Panel (b): PtSrO<sub>3</sub>, room-temperature ML-estimated highest phonon frequency 91 meV.
Panel (b): AgPBr<sub>3</sub>F<sub>15</sub>, room-temperature ML-estimated highest phonon frequency 97 meV.
Panel (b): La3Mo(ClO2)3, room-temperature ML-estimated highest phonon frequency 95 meV.
Panel (b): RhBaTe<sub>4</sub>, room-temperature ML-estimated highest phonon frequency 24 meV.
Panel (b): Sr2NbNF6, room-temperature ML-estimated highest phonon frequency 110 meV.